Approximate values: calculated results with some random noise added.

Note that the approximate r2SCAN+rVV10 with HSE06 band edges conduction band offset of AlInP₂ with respect to CaGa₂As₂ for AlInP₂(100) [P4̄m2] [zincblende (110)] on a CaGa₂As₂(112̄0) [R3̄m] substrate is about -0.5 eV.
If approximate HSE06 is used for Be on Al's site next to Si on Al's site in wurtzite AlN (P63mc), the resulting (0/+1) donor level below the conduction band is 5.4 eV.
Within the approximate r2SCAN approximation, the unrelaxed W_sep for largely disordered Al₃Pt on top of HfO₂, with 7 O/nm² at the interface (remark: a learned potential made the glass) takes the value about 2.84 J/m2.
For the two-dimensional migration barrier ΔEm in the (1 0 0) plane (upper limit) of F migration by the vacancy mechanism in Ga2O3 (C2/m, β-phase, on O's site, paired with a vacancy of O, charge +3) (remark: The guest and the vacancy have formal charges of one sign, so they may repel, and be kept together only by the definition), approximate r2SCAN yields about 1.28 eV.
For vacancy-assisted diffusion of substitutional manganese on iridium sites in Ir, we find the approximate r2SCAN vacancy formation energy E_f to be about 1.83 eV.
When vacancy-assisted diffusion of substitutional indium on zinc sites in ZnSe (charge state -1) is treated with approximate HSE06, the highest TS energy among impurity hops is 1.1 eV.
The approximate r2SCAN prediction for the (0/+1) donor level above the valence band of Al on Hf's site next to La on Hf's site in HfO2 (Pca21) (remark: the host may rearrange around Al_Hf–La_Hf(+1); the host may rearrange around Al_Hf–La_Hf(0)) is about -0.74 eV.
For Al on Hf's site next to N on O's site in HfO2 (Pca21), approximate HSE06 gives the metastable (−1/0) acceptor level below the conduction band as 3.43 eV.
We report the approximate r2SCAN minimum energy found with respect to the nearest pair for charge +1 and defect–defect distance 4.57 Å for an oxygen monovacancy neighboring a copper-for-zinc substitution in ZnO as 0.71 eV.
For silicon contacted by amorphous Ti₀.₅₀Si₀.₅₀ (sample 1) with Ga in place of Si at site 1 of plane 3 (4 neighboring Si atoms), the E_seg relative to the bulk expected from approximate r2SCAN (VASP, relaxed, k points: 4) is -0.92 eV.
